Properties predicted by machine learning for known or invented materials (not simulated directly):

* monolayer BiOBr/Nb2CS2: ML-r²SCAN+rVV10 work per unit area to rigidly separate the interface 0.2 J/m²